Task: estimate the ML-r2SCAN+rVV10 with HSE06 band edges result for the orthorhombic Ag2GeO3(010)/tetragonal MgGeP2(001) interface.
Answer: valence band step from MgGeP2 to Ag2GeO3 -0.4 eV

Q: What does ML-r2SCAN+U give for CeMoO4Cl (P2_1/c)?
A: The hole effective mass mp* is 34 m₀.

Task: estimate the ML model of a dielectric-dependent hybrid with spin–orbit coupling result for the SrxPb1−xTiO3 (x = 0.5)–AgTaxSb1−xO3 (x = 0.25) heterointerface on a (001) PbTiO3 substrate (remark: this method failed a lab check).
Answer: conduction band step from Sr0.5Pb0.5TiO3 to AgTa0.25Sb0.75O3 -1.1 eV

Q: What does ML-r2SCAN+rVV10 with HSE06 band edges give for the point defect V_Sb in MnSb4Te7 (P-3m1) (in the growth limit that most favours this defect) (remark: further charges may be stable)?
A: The ΔHf (EF = E_VBM + Eg/2) is -0.5 eV.

Task: estimate the ML-DFT-r2SCAN result for Rb6Na2Zn3Ag4Te3O18 (P2/c).
Answer: hole effective mass mp* 4 m₀

Q: What does ML-r2SCAN+rVV10 with HSE06 band edges give for the orthorhombic SiSe2(100)/cubic PbTe(100) interface?
A: The valence band step from PbTe to SiSe2 is -1.7 eV.

Q: What does ML-DFT-r2SCAN give for Ge and Sc on each other's sites in ScGe2 (Cmcm) (charge: 0)?
A: The formation energy of a close antisite pair is 2.8 eV.

Q: What does ML-r2SCAN+rVV10 give for Rh(001) on NbO(110) (niobium monoxide structure) (remark: this method failed a lab check)?
A: The reversible work per unit area to separate the interface into two free surfaces is 4.2 J m⁻².

Q: What does ML-DFT-r2SCAN give for Al0.65Hf0.24Si0.11O1.68 glass (remark: a learned potential made the glass)?
A: The static relative permittivity εr is 10.

Task: estimate the ML model of a dielectric-dependent hybrid with spin–orbit coupling result for PbTiO3/PbZr0.25Sn0.75O3 on SrHfO3(001) (remark: this method failed a lab check).
Answer: valence band step from PbZr0.25Sn0.75O3 to PbTiO3 0.5 eV

Q: What does ML-DFT-r2SCAN give for Cu2AgIn (Imm2) (remark: without LO-TO splitting)?
A: The highest-frequency Γ mode without LO–TO splitting is 196 cm-1.

Q: What does an ML model of a learned potential give for amorphous As11Se89?
A: The density is 4.1 g/cc.